1. Rh(111) on B-terminated CuAl2-structured Ta2B(001): ML-r2SCAN+rVV10 (remark: this method failed a lab check) reversible work per unit area to separate the interface into two free surfaces 5.41 J m-2